Estimates, from a fitted model

ML-estimated phonon thermal conductivity [W m⁻¹ K⁻¹]
EuAl3Pt = 5.4
ZnRb2GeTe4 = 0.60
DyNi0.592S0.148Bi1.76 = 1.23
Co0.98Ru0.01Os3.99Sb12.08 = 2.95
Cu0.5GeBa1.75S3.4Te0.6 = 0.71
W0.6Mo0.4Se2 = 22.0
GaGeSe3 = 2.61
K4Zn0.6Be0.4Bi2 = 0.429
Ga2Sn4TeS6 = 0.92
ORuS = 23.2
Bi6OsPd = 0.89
Ca3GaSb3 = 1.29
BaSi2Bi2 = 2.58
Ag3GeP7 (P21/m) = 1.74
Ru12P7Tb2 = 5.2
WAu8 = 1.25
PrSiTe3 = 1.10
Ca3.41Y0.59Bi3 = 1.36
Nb0.85Co0.95Fe0.05Sb (F-43m) = 3.70
La4Co4P = 3.03
ErPt0.816Rh0.144Sb = 2.19
AsDy2Ge = 5.2
hexagonal SrEuAs2 (P-62m) = 1.55
Bi6PdRu = 0.80